Values estimated by a neural network for materials that may not exist (not simulated directly)

* BeSnAsP (Cc), lithium-on-beryllium substitution: an ML model of the study of a defect (r2SCAN, against HSE06's band edges) (remark: further charges may be stable) defect formation enthalpy at mid-gap EF under the growth conditions most favourable to the defect 0.74 eV
* ordered Sn0.8Ge0.2Te0.8Se0.2 (R3m), hydrogen interstitial, growth conditions most conducive to defect formation: ML-r2SCAN with HSE06 band edges (remark: further charges may be stable) energy of defect formation with the Fermi level at the gap centre 1.59 eV